Neural-network predictions for real and hypothetical materials (not first-principles results).

- glassy 93.6SiO2-3.2Al2O3-3.2P2O5 (mol%): ML-r2SCAN with HSE06's shift (remark: a learned potential made the glass; this method failed a lab check) predicted Tauc band gap 7.73 eV
- (001)-oriented C7H10N2O2 surface in P-1, #2: ML-r²SCAN specific surface energy 0.08 J/m2